Machine-learning estimates, not calculations

{"formula": "monoclinic hafnia", "sg": "P21/c", "case": "As-P pair (As_O–P_Hf)", "xc": "ML-estimated hybrid DFT (HSE06)", "binding energy of the complex (positive if bound) for As_O (q = -1) + P_Hf (q = -3) → (As_O-P_Hf) (q = -4) [eV]": 0.69}
{"formula": "4H-SiC", "sg": "P63mc", "case": "B on Si's site next to interstitial Na", "xc": "estimated hybrid DFT (HSE06)", "binding energy of the complex (positive if bound) for B_Si (q = -1) + Na_i (q = +1) → (B_Si-Na_i) (q = 0) [eV]": 0.93}
{"formula": "wurtzite gallium nitride", "case": "Sn-N pair (Sn_Ga–N_i)", "xc": "ML-predicted hybrid DFT (HSE06)", "remark": "shallow levels aren't counted", "(+/0) CTL above the VBM [eV]": 1.79}
{"formula": "alpha-quartz SiO2", "sg": "P3221", "case": "Mg on Si's site next to interstitial C", "xc": "ML-estimated hybrid DFT (HSE06)", "binding energy of the complex (positive if bound) for Mg_Si (q = 0) + C_i (q = +1) → (Mg_Si-C_i) (q = +1) [eV]": 4.82}
{"formula": "monoclinic zirconium dioxide", "sg": "P21/c", "case": "Cl-Sn pair (Cl_O–Sn_Zr)", "xc": "ML-predicted hybrid DFT (HSE06)", "binding energy of the complex (positive if bound) for Cl_O (q = +1) + Sn_Zr (q = 0) → (Cl_O-Sn_Zr) (q = +1) [eV]": 0.54}
{"formula": "alpha-aluminum oxide", "sg": "R-3c", "case": "Si-Zr pair (Si_O–Zr_Al)", "xc": "estimated hybrid DFT (HSE06)", "remark": "shallow levels aren't counted", "(5+/3+) CTL above the VBM [eV]": 1.95}